HfTcO$_4$ (P2$_1$2$_1$2, #18); ML-hybrid DFT (HSE06); predicted band gap E$_g$: 2.75 eV
K$_3$BI$_6$ (C2/m, #12); ML-hybrid DFT (HSE06); predicted band gap E$_g$: 3.23 eV